Surrogate-model predictions for real and hypothetical materials (not calculations)

ML-r²SCAN, quasi-harmonic to first order predicts that monoclinic CaCuZn (C2/m) has a mean linear thermal expansion at 300 K by r2SCAN of 18.9 10⁻⁶/K.
ML-r²SCAN+rVV10 with HSE06 band edges gives Fm-3m Rh(111) on F-43m BeSe(111)A (remark: this method failed a lab check) an electron barrier of 1.86 eV.
ML-DD-RSH-CAM predicts that Rh on Co's site in Co2Hf2NbN5 (Cmc21) (remark: further charges may be stable) has a transition level above valence band (0/-1) of 1.24 eV.
ML-LDA gives MoNi2Cu (I4/mmm) a shear modulus of 89 GPa.